ML-r2SCAN gives the interface between PdCoO2 and AlAs (001) an interface energy of -3.7 J/m².
ML-r2SCAN gives the interface between HfSi2 and O-terminated diamond (001) an interface energy of -4.3 J/m².
ML-r2SCAN gives LaSe on InAlP2(001) an interface energy of 0.2 J/m².
ML-r2SCAN gives the interface between ErSb and Ga2AsP (001) an interface energy of 0.4 J/m².
ML-r2SCAN predicts that ZrNi2Si2 on CdTe(110) has an interface energy of 1.2 J/m².
ML-r2SCAN gives the interface between RuZn3 and Si (110) an interface energy of 0.5 J/m².
ML-r2SCAN gives Nb2AlC on InGaP2(110) an interface energy of 0.2 J/m².
ML-r2SCAN predicts that the interface between GdSi and Ge (111) has an interface energy of -0.1 J/m².
ML-r2SCAN predicts that the interface between TiPdGe and GaAs (110) has an interface energy of 0.8 J/m².
ML-r2SCAN predicts that the interface between ScB2 and AlN (0001) has an interface energy of 1.5 J/m².
ML-r2SCAN predicts that ErSb on Si(110), with segregated As has an interface energy of 0.9 J/m².
ML-r2SCAN predicts that the interface between Ni5Ga3 and c-BN (001) has an interface energy of 4.4 J/m².
ML-r2SCAN predicts that the interface between V5Si3 and GaAs (001) has an interface energy of 1.5 J/m².
ML-r2SCAN gives the interface between LaC2 and Ge (111) an interface energy of -0.3 J/m².
ML-r2SCAN predicts that LaSi on c-BN(110) has an interface energy of 2.8 J/m².
ML-r2SCAN predicts that the interface between MoNi4 and InP (001) has an interface energy of 0.0 J/m².